ML estimates for possibly hypothetical materials (not first-principles results).

When an IrV gate electrode on a-HfO₂ is calculated with ML-r²SCAN (remark: a learned potential made the glass), the work per unit area to separate the interface without relaxation is 3.16 J m-2.
When YBa on amorphous HfO2 is calculated with ML-r²SCAN (remark: a learned potential made the glass), the work per unit area to separate the interface without relaxation is 2.69 J m-2.
When a Cr₃Pb gate electrode on a-Al₂O₃ is calculated with ML-r²SCAN (remark: a learned potential made the glass), the work per unit area to separate the interface without relaxation is 0.40 J m-2.
When a crystalline Mo₃Zr gate electrode on a-ZrO₂, interfacial oxygen 2 nm⁻² is calculated with ML-r²SCAN (remark: a learned potential made the glass), the work per unit area to separate the interface without relaxation is 3.49 J m-2.
We ran ML-r²SCAN on FeBa on amorphous HfSiO4 (remark: a learned potential made the glass) and found that its work per unit area to separate the interface without relaxation is 2.12 J m-2.
When CdBe on amorphous ZrO2 is calculated with ML-r²SCAN (remark: a learned potential made the glass), the work per unit area to separate the interface without relaxation is 2.08 J m-2.
We ran ML-r²SCAN on MnTa on amorphous HfO2 (remark: a learned potential made the glass) and found that its work per unit area to separate the interface without relaxation is 3.28 J m-2.
We ran ML-r²SCAN on a crystalline Mo₃WC₄ gate electrode on a-HfO₂ (remark: a learned potential made the glass) and found that its work per unit area to separate the interface without relaxation is 1.39 J m-2.
We ran ML-r²SCAN on a largely disordered Be₃Ru gate electrode on a-HfO₂ (remark: a learned potential made the glass) and found that its work per unit area to separate the interface without relaxation is 3.59 J m-2.
When a Zn gate electrode on a-HfSiO₄ is calculated with ML-r²SCAN (remark: a learned potential made the glass), the work per unit area to separate the interface without relaxation is 0.46 J m-2.
We ran ML-r²SCAN on a Ru₃Ag gate electrode on a-HfO₂, interfacial oxygen 7 nm⁻² (remark: a learned potential made the glass) and found that its work per unit area to separate the interface without relaxation is 2.27 J m-2.
We ran ML-r²SCAN on a crystalline TiN gate electrode on a-HfSiO₄ (remark: a learned potential made the glass) and found that its work per unit area to separate the interface without relaxation is 1.07 J m-2.
When a Pt₃Ag gate electrode on a-Al₂O₃, interfacial oxygen 2 nm⁻² is calculated with ML-r²SCAN (remark: a learned potential made the glass), the work per unit area to separate the interface without relaxation is 1.64 J m-2.
We ran ML-r²SCAN on a Pt₃Sc gate electrode on a-SiO₂ (remark: a learned potential made the glass) and found that its work per unit area to separate the interface without relaxation is 1.06 J m-2.
When a largely disordered LuPt gate electrode on a-Al₂O₃ is calculated with ML-r²SCAN (remark: a learned potential made the glass), the work per unit area to separate the interface without relaxation is 3.54 J m-2.
We ran ML-r²SCAN on crystalline Mo3WC4 on amorphous Al2O3 (remark: a learned potential made the glass) and found that its work per unit area to separate the interface without relaxation is 0.88 J m-2.